Surrogate-model predictions

We ran ML-HSE06 on lithium hopping via vacancies in AlAs (F-43m) (zinc-blende, on Al's site, paired with a vacancy of Al, charge -5) and found that its rate-limiting migration barrier is 1.69 eV.
When Ru_N bound to a nearest-neighbour N vacancy in TiN (rock-salt) is calculated with ML-predicted r2SCAN, the long-range migration barrier is 4.37 eV.
When the Mn_Y–V_Y complex in the -1 charge state in bixbyite Y2O3 is calculated with ML-HSE06, the long-range migration barrier is 2.69 eV.
We ran ML-predicted r2SCAN on La_Be–V_Be pair [-1] in BeO (P63mc) (wurtzite) and found that its energy barrier for diffusion (excluding formation) is 2.59 eV.
When Cl_i^-1 in germanium is calculated with ML-estimated HSE06, the activation energy for migration is 1.22 eV.
When C in interstitial configuration, q = +2 in Ga2O3 (β-phase) is calculated with ML-predicted HSE06, the long-range migration barrier is 1.2 eV.
When Ge_i, q = +4 in InP (zinc-blende) is calculated with ML-predicted r2SCAN, the migration barrier is 1.93 eV.
We ran ML-HSE06 on interstitial Au diffusion in HfSiO4 (I41/amd) (zircon-type, charge 0) and found that its migration enthalpy is 0.33 eV.
When migration of interstitial Sb in LaAlO3 (R-3c) (rhombohedral, charge +1) is calculated with ML-predicted r2SCAN, the migration barrier is 1.07 eV.
We ran surrogate r2SCAN on Fe_i, q = +1 in In2O3 (Ia-3) (bixbyite) and found that its diffusion barrier is 0.56 eV.
We ran ML-r2SCAN on interstitial Fe atoms [+2] in ZrO2 (P42/nmc) (tetragonal) and found that its migration enthalpy is 1.9 eV.
When mobile interstitial H carrying total charge -1 in GeO2 (α-quartz) is calculated with ML-predicted r2SCAN, the activation energy for migration is 0.77 eV.
We ran ML-DFT (r2SCAN) on interstitial vanadium diffusion in fluorite-type CaF₂ (q = +2) and found that its migration barrier is 2.27 eV.
When N atom at an interstitial site in the +3 charge state in MgO (rock-salt) is calculated with ML-r2SCAN, the rate-limiting migration barrier is 1.25 eV.
When mobile interstitial Br in the -1 charge state in ZnS (zinc-blende) is calculated with ML-estimated r2SCAN, the long-range migration barrier is 0.64 eV.
We ran ML-predicted HSE06 on Ba migration by the interstitial mechanism in Si2N2O (Cmc21) (orthorhombic, charge +2) and found that its rate-limiting migration barrier is 1.34 eV.
When Sr on the Ta site paired with a Ta vacancy in rock-salt TaC is calculated with ML-r2SCAN, the migration enthalpy is 4.62 eV.
We ran ML-estimated r2SCAN on migration of interstitial As in SiC (P63mc) (4H, charge +1) and found that its rate-limiting migration barrier is 2.44 eV.
When the Ca interstitial in charge state +2 in WSe2 (P63/mmc) (bulk 2H) is calculated with estimated r2SCAN, the rate-limiting migration barrier is 1.4 eV.
When vanadium migration by the interstitial mechanism in HfO2 (Pca21) (polar orthorhombic, charge 0) is calculated with surrogate r2SCAN meta-GGA, the migration barrier is 2.26 eV.
We ran surrogate HSE06 on Ba_Al–V_Al pair with charge -4 in θ-Al2O3 and found that its long-range migration barrier is 3 eV.
We ran surrogate r2SCAN on Nb_int in the +2 charge state in bixbyite Sc2O3 and found that its energy barrier for diffusion (excluding formation) is 2.31 eV.
When Br migration by the interstitial mechanism in ZnTe (F-43m) (zinc-blende, charge +1) is calculated with ML-predicted r2SCAN, the hopping barrier for long-range diffusion is 0.65 eV.
We ran estimated r2SCAN on Se-site C with an adjacent Se vacancy in charge state 0 in ZnSe (zinc-blende) and found that its long-range migration barrier is 1.96 eV.